Rough figures, taken from calculations and perturbed at random

approximate HSE06 predicts that a F_i interstitial beside C at a Ga site in wurtzite GaN (space group P63mc) (remark: C_Ga–F_i(+2) can rearrange into a lower defect; C_Ga–F_i can rearrange into a lower defect; F_i can rearrange into a lower defect) has a binding energy (positive if they attract) (C_Ga(+1) + F_i(+1) → C_Ga–F_i(+2)) of 1.36 eV.
approximate HSE06 predicts that the Ca_Al-Hf_Al pair in 2H-AlN has a fixed-charge binding energy for Ca_Al(+1) + Hf_Al(+1) → Ca_Al–Hf_Al(+2) of 0.26 eV.
approximate HSE06 predicts that Ca on Hf's site next to interstitial Cu in baddeleyite-type HfO2 has a pair binding energy (Ca_Hf(-1) + Cu_i(+2) → Ca_Hf–Cu_i(+1)) of 1.73 eV.
approximate HSE06 predicts that the first-neighbour pair formed by Ti occupying one Si site and the C monovacancy in 4H-SiC has a stabilization energy of the pair in Ti_Si(0) + v_C(0) → Ti_Si–v_C(0) of 1.85 eV.
approximate HSE06 gives one S atom in place of a host Si atom next to substitutional S on the Si site in silicon a binding energy when E_F lies at the valence band's top of 1.5 eV.
approximate HSE06 predicts that a carbon atom occupying an aluminum site paired with a magnesium atom occupying an aluminum site in alpha-Al2O3 (space group R-3c) has a +1/0 charge-state transition energy above the VBM of 1.25 eV.
approximate HSE06 gives substitutional C on the O site in the first coordination shell of substitutional La on the Zr site in baddeleyite (ZrO2) (remark: the host may rearrange around C_O–La_Zr(+5); C_O–La_Zr(+5) may not be converged; C_O(+6) may not be converged; the host may rearrange around La_Zr(+2)) a binding energy with the Fermi level at the host's own trapped hole's level of 1.01 eV.
approximate HSE06 predicts that substitutional Al on the Si site adjacent to the H_i defect in α-quartz SiO2 (remark: Al_Si–H_i(-2) is lower with its parts further apart) has a charge-conserving binding energy for Al_Si(-1) + H_i(-1) → Al_Si–H_i(-2) of -1.24 eV.
approximate HSE06 gives C on As's site next to Ga on As's site in cubic GaAs a binding energy (positive if they attract) (between neutral defects) of 0.61 eV.
approximate HSE06 gives a nearest-neighbor pair of Sr replacing a Hf atom and Sr in place of one Hf atom in HfZrO4 (space group Pc) (an ordered alloy) (remark: the host may rearrange around Sr_Hf–Sr_Hf(+1); a lower state of Sr_Hf–Sr_Hf(+1) may be missing; the host may rearrange around Sr_Hf–Sr_Hf(0)) a transition level above valence band (+1/0) of 0.87 eV.
approximate HSE06 gives Mg on the B site paired with the B vacancy in h-BN (space group P63/mmc) (remark: Mg_B–v_B(-1) has rearranged away from the named sites; Mg_B–v_B can rearrange into a lower defect; v_B can rearrange into a lower defect) a pair binding energy (Mg_B(0) + v_B(-1) → Mg_B–v_B(-1)) of 2.91 eV.
approximate HSE06 gives Al in place of one Sn atom paired with N replacing an O atom in rutile SnO2 (space group P42/mnm) a binding energy with the Fermi level at the conduction band's bottom of -0.74 eV.
approximate HSE06 gives Fe on Ga's site next to Mg on Ga's site in beta-Ga2O3 (space group C2/m) a defect-pair binding energy for Fe_Ga(+1) + Mg_Ga(0) → Fe_Ga–Mg_Ga(+1) of 0.35 eV.